formula & space group & theory & perceptual lightness L* \\
\hline
P$_5$Pd$_6$Sr$_2$ & I4/mmm & ML-r²SCAN & 70 \\
BaRh$_5$Sb$_2$ & Immm & ML-r²SCAN & 81 \\
B$_3$Ce$_2$Ru$_7$ & P6/mmm & ML-r²SCAN & 81 \\
SnRu2C & P21 & ML-r²SCAN & 76 \\
CHoRu$_2$Si & Cmcm & ML-r²SCAN & 75 \\
Ag$_2$GaZr & P6$_3$/mmc & ML-r²SCAN & 76 \\
La$_2$Zn & I4/mmm & ML-r²SCAN & 84 \\
La2Ir3Ge5 & Ibam & ML-r²SCAN & 71 \\
N$_2$Zn & I4/mmm & ML-r²SCAN & 75 \\
AlCaRhZn & C2/m & ML-r²SCAN & 80 \\
Mg4Al3Ge9W2 & P2/c & ML-r²SCAN & 78 \\
CuLa & Cmcm & ML-r²SCAN & 81 \\